{"formula": "monoclinic Ca3MnCr2B72", "sg": "Cc, #9", "xc": "ML-r2SCAN", "plasma energy ħω_p [eV]": 0.86}
{"formula": "orthorhombic Sr2SnN", "sg": "Cmcm, #63", "xc": "ML-r2SCAN", "plasma energy ħω_p [eV]": 3.23}
{"formula": "YNiPdSi2", "sg": "I-4m2", "xc": "ML-r2SCAN", "plasma energy ħω_p [eV]": 5.19}
{"formula": "HfNi4Mo2Pt", "sg": "Pm-3m", "xc": "ML-r2SCAN", "plasma energy ħω_p [eV]": 4.00}